Predictions of a model fitted to DFT for known or invented materials:

1. Cs₁₀K₅Yb₅Br₁₂Cl₁₈ (Fm-3m): ML-r2SCAN+rVV10 predicted minimum direct energy gap 0.4 eV
2. KLuMnWO₆ (P2₁): ML-HSEsol predicted minimum direct energy gap 3.4 eV
3. Tl3ZnAsO5 (Cm): ML-HSE06 hybrid DFT predicted minimum direct energy gap 3.3 eV
4. HfW₂O₈ (Pmn2₁): ML-HSE06 hybrid DFT predicted minimum direct energy gap 5.2 eV
5. Rb3Ca(HPO4)(PO4) (Cm): ML-HSE06+D3 predicted minimum direct energy gap 6.7 eV
6. Ba₂Sr₂TiGeS₈ (P321): ML-HSE06 hybrid DFT predicted minimum direct energy gap 2.2 eV
7. BeHCl (Cmc21): ML-r2SCAN+rVV10 predicted minimum direct energy gap 6.3 eV
8. PH13C19O2 (P21): ML-r2SCAN+rVV10 predicted minimum direct energy gap 3.0 eV